FeMg4ZnGa2 [P4/mmm]
functional: ML-DFT-r2SCAN
elastic constant (C13): 43 GPa

La4Sc2Co8GeB8 [P3m1]
functional: ML-DFT-r2SCAN
elastic constant (C13): 69 GPa

Y2MgBiO6 [C2/c, No. 15]
functional: ML-DFT-r2SCAN
elastic constant (C13): 95 GPa

Hf4C3S [P63/mmc]
functional: ML-DFT-r2SCAN
elastic constant (C13): 113 GPa